# Neural-network predictions for real and hypothetical materials (not calculations)

## Y4SbP3Se16 in P-1, at 300 K
ML-r2SCAN+rVV10 results
median relaxation time of heat-carrying phonons: 8.4 ps